ML-r2SCAN+rVV10 with HSE06 band edges gives KBr(001) (rock salt structure) covered by Ag(111) a Schottky barrier to the conduction band of 2.4 eV.
ML-r²SCAN predicts that tetragonal TiPd5In2 (#139) has a Drude plasma energy ħΩ_p of 3.2 eV.
ML-r2SCAN+U gives triclinic YNiFeO4(O2) (#1) an effective mass of electrons of 7 m_0.
ML-r2SCAN+rVV10 with HSE06 band edges gives orthorhombic InI(010) with a cubic Rh(111) overlayer (remark: this method failed a lab check) a Schottky barrier to the conduction band of 0.6 eV.